Mg3RuPt4 intermetallic (space group P4/mmm)
functional: ML-DFT-r2SCAN
longitudinal sound speed: 4.52 km/s

Y2Ni7Al12 intermetallic (space group P-6)
functional: ML-DFT-r2SCAN
permittivity at 633 nm (ε2): 19.5

La6IrAl2 intermetallic (space group P-62m)
functional: ML-DFT-r2SCAN
states at Fermi level: 1.08 per eV per atom

orthorhombic Ir2Si(001)/orthorhombic YScO3(100)
functional: ML-r²SCAN+rVV10 with HSE06 band edges
remark: this method failed a lab check
hole barrier: 3.58 eV